Predictions of a model fitted to DFT for real and hypothetical materials.

With ML-r2SCAN+rVV10, we obtain for B17H17SeS (C2/c) a bulk modulus of 10.7 GPa.
Calculations on monolayer MoTe2 on Sc(0001) with ML-r2SCAN+rVV10 yield an ideal work of separation (unrelaxed) of 1.64 J m⁻².
With ML-r2SCAN, we obtain for Ag2Fe2TeSe3 (C2) a ΔH_f of -0.23 eV atom⁻¹.
With ML-r2SCAN+rVV10, we obtain for B₀.₆₃Ca₀.₃₄Al₀.₀₃O₁.₃₃ glass (remark: a learned potential made the glass) a density ρ of 2.58 g/cm3.
With ML-r2SCAN+rVV10, we obtain for CdCl₂H₄N₄Si₂ (P1) a bulk modulus of 32.8 GPa.
Calculations on a stack of two V₄Co₂PdSe₁₂ monolayers with ML-r2SCAN+rVV10 (remark: this method failed a lab check) yield a work of separation W_sep of 0.376 J m⁻².
With ML-r2SCAN, we obtain for the strontium gold germanide SrAu₄Ge₂ (C2/m) a predicted band gap E_g of 0.00 eV.
Calculations on the junction between KNbO₃ and LaₓY₁₋ₓScO₃ (x = 0.5), coherently strained to (001)-oriented AgTa₀.₂₅Nb₀.₇₅O₃ with an ML model of a dielectric-dependent hybrid + SOC (remark: this method failed a lab check) yield a valence band discontinuity ΔE_v (positive if higher in the first layer) of -0.01 eV.
With ML-r2SCAN+U, we obtain for Cs2CuBeCl6 (I4/m) an effective mass of electrons of 10.3 m₀.
With ML-r2SCAN, we obtain for tephroite (Mn₂O₄Si) an effective mass of electrons of 0.45 m₀.
With ML-r2SCAN, we obtain for Ti3NbRu2 (P4/mmm) a bulk modulus of 192 GPa.
Calculations on Al₅FeGaLaO (C2/m) with ML-r2SCAN yield a ΔH_f of -0.83 eV atom⁻¹.